# Predictions of a model fitted to DFT for possibly hypothetical materials (not calculations)

ML-r2SCAN+rVV10 with HSE06 band edges run on monoclinic Ag2Al2OTe3 in C2, no. 5, F(Te), optimal growth conditions for forming the defect (remark: further charges may be stable) finished: formation energy with Fermi level at valence band top (charge 0) = 2.50 eV
ML-r2SCAN+rVV10 run on monoclinic BrClHK in Cm, no. 8 finished: density = 2.36 g/cm³
ML-r²SCAN run on rhombohedral NNb3S3Sc8 in R-3m, no. 166 finished: transverse sound speed = 3.51 km/s
ML-HSE run on hexagonal AcAgTe2 in P63/mmc, no. 194 finished: estimated band gap with spin-orbit coupling = 1.58 eV